amorphous Ge–As–Sb–Te–S (12 at.% Ge, 26 at.% As, 24 at.% Sb, 22 at.% Te and 16 at.% S); ML-r2SCAN+D3 (remark: a learned potential made the glass); formation energy per atom (ΔE_f) 0.01 eV/atom
amorphous Al0.5Sc0.21Ta0.18Si0.11Ox; ML-r2SCAN meta-GGA (remark: a learned potential made the glass); formation energy per atom (ΔE_f) -3.18 eV/atom
amorphous La0.51Al0.42Si0.07Ox; ML-r2SCAN meta-GGA (remark: a learned potential made the glass); formation energy per atom (ΔE_f) -3.41 eV/atom
amorphous SiScOx (Si:Sc = 93:7); ML-r2SCAN meta-GGA (remark: a learned potential made the glass); formation energy per atom (ΔE_f) -2.96 eV/atom